# Neural-network predictions for known or invented materials (not simulated directly)

## PbTiO₃/KNbO₃, (001) orientation, at the in-plane lattice constant of CaZr₀.₅Ge₀.₅O₃
an ML model of a dielectric-dependent hybrid + SOC results
remark: this method failed a lab check
valence band offset Ev(first layer) − Ev(second layer): 1.20 eV

## BeAl4CdS8 (P4212), temperature: 300
ML-r²SCAN+rVV10 results
lattice contribution to the thermal conductivity at 300 K (directional average, single isotope per element, r2SCAN + BTE): 6.1 W/(m K)

## KTa0.25Nb0.75O3/Y0.5Bi0.5Al0.25Sc0.75O3 on SrTiO3(001)
an ML model of a dielectric-dependent hybrid + SOC results
remark: this method failed a lab check
valence band offset Ev(first layer) − Ev(second layer): -1.12 eV

## Ag2HgGeTe2S2 (C2), Ni on Ge's site
ML-DD-RSH-CAM results
remark: further charges may be stable
ε(0/−) − Ev: 0.25 eV

## CaSnO₃/Ca₀.₅Pb₀.₅Sn₀.₅Ti₀.₅O₃, (001) orientation, at the in-plane lattice constant of Ca₀.₅Pb₀.₅Sn₀.₅Ti₀.₅O₃
an ML model of a dielectric-dependent hybrid + SOC results
remark: this method failed a lab check
valence band offset Ev(first layer) − Ev(second layer): -1.86 eV

## NiSiWO₆ (P1̄)
ML-DFT-HSE06 results
predicted VBM–CBM gap: 4.04 eV

## BaCuV₂O₇ (Pnma)
ML-r²SCAN+U results
compression modulus: 66 GPa

## Ca2VPt4Si3 (P-4m2)
ML-DFT-r2SCAN results
compression modulus: 137 GPa

## Pd₂Ge/AlGaN₂(0001̄) metal-semiconductor junction
ML-r²SCAN with HSE06 band edges results
remark: this method failed a lab check
electron Schottky barrier: 3.00 eV

## W₂NiRu (P4/mmm)
ML-DFT-r2SCAN results
elastic shear modulus: 135 GPa

## amorphous Si74W16P10 oxide
ML-r²SCAN+rVV10 results
remark: a learned potential made the glass
modulus of elasticity: 55 GPa

## amorphous Hf41Mg23Al21Ti15 oxide
ML-r²SCAN+rVV10 results
remark: a learned potential made the glass
formation energy: -3.43 eV per atom